ML-r²SCAN predicts that SrNi4Au2 in I4/mmm has an intraband plasma frequency of 3.6 eV.

ML-r²SCAN gives Sr2Ga3Ge in P21212 an intraband plasma frequency of 2.6 eV.

ML-r²SCAN gives orthorhombic La₅Ga₇Pt₅Rh₂ in #69 an intraband plasma frequency of 3.0 eV.

ML-r²SCAN predicts that tetragonal Ru₂PtGa₄ in #139 has an intraband plasma frequency of 4.4 eV.